These calculated values have been blurred a little, so none is exact

Crystal & Space group & System & Method & Remark & Result \\
\hline
wurtzite AlN & - & Ge on the Al sublattice next to S on the N sublattice & approximate HSE06 & - & -1/-2 level, VBM-referenced 5.51 eV \\
cubic Sc2O3 & Ia-3 & Mg_Sc-N_O complex & approximate HSE06 & Mg_Sc–N_O(+4) can rearrange into a lower defect; the host may rearrange around Mg_Sc–N_O(+4); the host may rearrange around Mg_Sc(+1) & binding energy at E_F = the host's own trapped hole's level 1.42 eV \\